Estimated by a model fitted to DFT

crystal  functional  ideal work of separation [J/m2]
Ta₂Ni(211) on top of PtSn₂(110)  surrogate r2SCAN+rVV10  2.99